Surrogate-model predictions

We ran surrogate r2SCAN+rVV10 on Be(0001) on top of TiSi-terminated Ti5Si3(10−11) (remark: this method has passed no lab check, and failed one on pairs that react) and found that its reversible work per unit area to separate the interface into two free surfaces is 2.6 J m-2.

We ran surrogate r2SCAN+rVV10 on V3Sn(100) [Pm-3n]/BaS(100) [Fm-3m] (remark: this method failed a lab check: work of separation) and found that its work per unit area to separate the interface into two free surfaces is 0.94 J m-2.

We ran surrogate r2SCAN+rVV10 on FeAl6(111) [Cmcm]/Rb2O(110) [Fm-3m] (remark: this method failed a lab check: work of separation) and found that its work per unit area to separate the interface into two free surfaces is 1.6 J m-2.

We ran surrogate r2SCAN+rVV10 on P63/mmc Mg(0001) on P6222 NbSi2(10-10) and found that its work per unit area to separate the interface into two free surfaces is 1.9 J m-2.

When Pm-3m NbIr3(100) on P6/mmm TiB2(10-12) is calculated with surrogate r2SCAN+rVV10, the work per unit area to separate the interface into two free surfaces is 5.33 J m-2.

When Pd2B(010) [Pnnm]/Ti(10-10) [P63/mmc] is calculated with surrogate r2SCAN+rVV10, the work per unit area to separate the interface into two free surfaces is 4.18 J m-2.

When Pm-3m YbIn(111) on Fm-3m Mg2Si(111) is calculated with surrogate r2SCAN+rVV10 (remark: this method failed a lab check: work of separation), the work per unit area to separate the interface into two free surfaces is 1.3 J m-2.

When HoRh(100) [Pm-3m]/Mo3Te4(10-11) [R-3] is calculated with surrogate r2SCAN+rVV10, the work per unit area to separate the interface into two free surfaces is 2.36 J m-2.